Rough figures, taken from calculations and perturbed at random

At the approximate HSE06 level, the Al_Ti-N_O complex in anatase TiO2 (space group I41/amd) shows a binding energy for Al_Ti(-1) + N_O(+5) → Al_Ti–N_O(+4) of 1.18 eV.

At the approximate HSE06 level, the Ca_Al-Zr_Al complex in α-Al2O3 shows a pair binding energy for a Fermi level at mid-gap of 0.72 eV.

At the approximate HSE06 level, the B_Si-Mn_i complex in Si-I shows a neutral binding energy of 1.79 eV.

According to approximate HSE06, the B_Si-F_O complex in hafnon, HfSiO4 has a stabilization energy of the pair in B_Si(-1) + F_O(+1) → B_Si–F_O(0) of 1.44 eV.